Surrogate-model predictions (not simulated directly).

When rhombohedral ordered Sn0.75Ge0.25S (space group R3m) is calculated with ML-GW (G0W0 from HSE06), the predicted bandgap energy is 1.04 eV.
When monoclinic Ti8Pa3SbO26 (space group P2/m) is calculated with ML-hybrid DFT (HSE06), the predicted bandgap energy is 3.56 eV.